amorphous Mg51Si40Ti9 oxynitride with 10% N was studied in an ML model of a learned potential, where its density equals 2.83 g/cm³. A Cr substitutional on Bi in BiO9P3 [C2221, no. 20] (at the allowed chemical potentials that minimize its formation energy) was studied in ML-r2SCAN with HSE06 band edges (remark: further charges may be stable), where its formation energy with Fermi level in mid gap equals 1.20 eV. Fe12Ga5GeSiV7 [Pmmm, no. 47] was studied in ML-r2SCAN meta-GGA, where its shear modulus equals 107 GPa. Cd2MgTe3(33-1) surface [Cc, no. 9] was studied in ML-r2SCAN+rVV10, where its surface energy equals 0.40 J/m2. Within ML-r2SCAN with HSE06 band edges, Hf5Si3 on Si(001), with segregated Zr (remark: this method failed a lab check) is found to have an electron barrier of 0.27 eV. A dilute Se solute in Pd [Fm-3m] was studied in ML-r2SCAN meta-GGA, where its heat of solution from its element equals -0.06 eV. Within ML-r2SCAN meta-GGA, amorphous Si0.84Y0.09P0.07O1.99 (remark: a learned potential made the glass) is found to have a static dielectric constant of 4.66. Within ML-r2SCAN with HSE06 band edges, Si(110) covered by Yb3Ge5, with segregated Pt (remark: this method failed a lab check) is found to have an electron barrier of 0.59 eV. Within ML-r2SCAN+rVV10, MoS2(0001) (R3m) on top of BaMg2Bi2(0001) (P-3m1) (remark: this method failed a lab check) is found to have a work of separation of 0.42 J/m². Cu2O4Sm [C2/c, no. 15] was studied in ML-r2SCAN meta-GGA, where its bulk modulus equals 170 GPa. IrNa4O10W [P1, no. 1] was studied in ML-r2SCAN and HSE06, where its static permittivity equals 11.4. A P substitutional on Si in CSi [F-43m, no. 216] was studied in an ML model of the study of a defect (r2SCAN, against HSE06's band edges) (remark: further charges may be stable), where its defect's formation energy in mid-gap, under the growth that favours it equals -0.40 eV. BeCu2SiTe4 [I-4, no. 82] was studied in ML-r2SCANh, where its static permittivity equals 10.7. Within ML-r2SCAN meta-GGA, Bi6Br3LaNd2O12(001) surface [P4/mmm, no. 123] (from the bulk band edges) (remark: 4f levels left out) is found to have an ionization energy of 6.65 eV. Within ML-r2SCAN meta-GGA, RbC2PH6Se2 [C2/c, no. 15] is found to have an energy of formation of -0.35 eV/atom. Within ML-r2SCAN with HSE06 band edges, a Mg substitutional on Cu in Al2Cu2SSe3 [C2, no. 5] (at the allowed chemical potentials that minimize its formation energy) (remark: further charges may be stable) is found to have a formation energy with Fermi level in mid gap of 0.84 eV.